Compound & Symmetry & Method & Mean electron effective mass [m_e] \\
\hline
At3Cl2 & P1, triclinic & ML-r2SCAN+rVV10 & 1.58 \\